Calculated results with some random noise added

When Lu on the Hf sublattice directly beside a single Ta atom replacing Hf in monoclinic HfO2 (space group P21/c) is calculated with approximate HSE06, the thermodynamic -1/-2 level above the valence band is 5.74 eV.

We ran approximate HSE06 on Si on the Hf site paired with a W_Hf substitution in Hf0.5Zr0.5O2 in hafnia's polar orthorhombic form, with Hf and Zr in alternate (001) planes and found that its location of ε(+3/+2) above the valence band edge is 0.24 eV.

When yttrium at an aluminum site paired with a hydrogen interstitial in wurtzite AlN (space group P63mc) is calculated with approximate HSE06, the position of the +1/-1 level above the VBM is 3.49 eV.

When the V_Si defect as a nearest neighbour of one F atom in an interstitial position in diamond cubic Si is calculated with approximate HSE06, the 0/-1 level, VBM-referenced is 0.95 eV.

We ran approximate HSE06 on substitutional Fe on the Ga site as a nearest neighbour of interstitial H in wurtzite GaN (space group P63mc) and found that its transition level above valence band (+1/0) is 1.25 eV.

We ran approximate HSE06 on S on O's site next to a vacancy of Zn in B4 ZnO (remark: S_O–v_Zn(+4) can rearrange into a lower defect; S_O–v_Zn(+4) may not be converged; S_O–v_Zn can rearrange into a lower defect) and found that its transition level above valence band (+4/+1) is 1.2 eV.